# Values estimated by a neural network for possibly hypothetical materials

Task: estimate the ML-r2SCAN+rVV10 result for Tl2Ag2PuTe4 (space group Cmc21).
Answer: elastic shear modulus 10.8 GPa

Task: estimate the ML-r2SCAN+rVV10 with HSE06 band edges result for NiAs(10-10)/trigonal SiO2(10-10) (remark: this method failed a lab check).
Answer: electron Schottky barrier 3.84 eV

Task: estimate the ML-DFT-r2SCAN result for the (01-11) surface of ScZn12In3N12 (space group P3m1).
Answer: work function φ 4.41 eV

Q: What does ML-DFT-HSE06 give for Na9Mo3SbS16 (space group P-4)?
A: The estimated electronic band gap is 2.28 eV.

Task: estimate the ML-HSE06 + spin-orbit coupling result for an InP/Al0.0625Ga0.9375As heterostructure, pseudomorphic on GaSb(001) (remark: this method failed a lab check).
Answer: conduction band offset of the second layer with respect to the first layer -0.21 eV

Q: What does ML-DFT-r2SCAN give for Li7Zn4GaN6(011) (space group C222)?
A: The γ_surf is 1.10 J m-2.

Q: What does ML-DFT-r2SCAN give for Ba2C6H3 (space group P-3m1)?
A: The free-carrier plasma frequency is 3.44 eV.

Task: estimate the ML-r2SCAN+rVV10 result for amorphous Ti78C22 (2.153 g/cc) (remark: a learned potential made the glass).
Answer: Young's modulus (Y) 135 GPa